compound & symmetry & theory & surface formation energy [J/m²] \\
\hline
Li$_{5}$MgIn$_{2}$(111) surface & I4/mmm & ML-DFT (r2SCAN) & 0.7 \\
AgTa$_{4}$S$_{8}$(10$\bar{1}$0) surface & P6$_{3}$mc & ML-DFT (r2SCAN) & 0.7 \\